Estimates, from a fitted model

Columns: ML-estimated Debye temperature [K]; ML-estimated Young modulus [GPa]
Ba2Co0.3Ni0.7F6 [I4/mmm] 311 76
Ta3TiO6 434 224
HfAlRh 253 118
Rh3Pt 419 336
LuAl2Ni2C 342 167
Ba0.799Eu0.051Rh4As12 327 163
BaPd13 257 123
Ho4RuCd [F-43m] 201 78
Ba2InSbS5 227 53
Mo8Ga28.29Au12.71 243 129
CaCr2MgS5 358 93
Ir5Sn2B [I4/mcm] 250 205
SrCuAsF [P4/nmm] 288 82
RbCu13 304 105
MgInCa 265 53
Sr2CuTe0.23S0.77O6 374 103